Surrogate-model predictions

- P-6m2 WC(10-11) grown on Cmcm HfSi<sub>2</sub>(021): estimated r2SCAN+rVV10 work of separation (WoS) 3.35 J/m²
- Fm-3m Na2O(111) on P63/mmc MoTe2(0001): estimated r2SCAN+rVV10 work of separation (WoS) 0.27 J/m²
- P6<sub>3</sub>/mmc TaS<sub>2</sub>(0001) grown on Fm-3m Ni(110): estimated r2SCAN+rVV10 work of separation (WoS) 2.18 J/m²
- I4/m Ti<sub>5</sub>Se<sub>4</sub>(100) grown on Fm-3m CaO(100): estimated r2SCAN+rVV10 (remark: this method failed a lab check: work of separation) work of separation (WoS) 0.3 J/m²
- Pm-3m YB<sub>6</sub>(111) grown on Pm-3m SrTl(111): estimated r2SCAN+rVV10 work of separation (WoS) 1.43 J/m²
- Fm-3m Au(111) grown on C222<sub>1</sub> BaNb<sub>2</sub>O<sub>6</sub>(010): estimated r2SCAN+rVV10 (remark: this method failed a lab check: work of separation) work of separation (WoS) 0.48 J/m²
- Pnma Ni<sub>2</sub>Si(101) grown on I4<sub>1</sub>/amd ScVO<sub>4</sub>(101): estimated r2SCAN+rVV10 (remark: this method failed a lab check: work of separation) work of separation (WoS) 1.12 J/m²
- P2<sub>1</sub>/c Co<sub>2</sub>Al<sub>9</sub>(001) grown on Pnnm FeAs<sub>2</sub>(010): estimated r2SCAN+rVV10 (remark: this method failed a lab check: work of separation) work of separation (WoS) 2.12 J/m²
- Pbam Ti9Se2(010) on P42/nmc HfO2(001): estimated r2SCAN+rVV10 (remark: this method failed a lab check: work of separation) work of separation (WoS) 1.76 J/m²
- F-43m ScNiSb(110) grown on P-43m Cu<sub>3</sub>TaTe<sub>4</sub>(110): estimated r2SCAN+rVV10 work of separation (WoS) 1.15 J/m²
- R-3m MoB<sub>2</sub>(10-11) grown on P6<sub>3</sub>/mmc Mo<sub>2</sub>GaC(0001): estimated r2SCAN+rVV10 work of separation (WoS) 5.84 J/m²
- R-3m B(01-12) on P4/mbm RbAlF4(001): estimated r2SCAN+rVV10 work of separation (WoS) 0.33 J/m²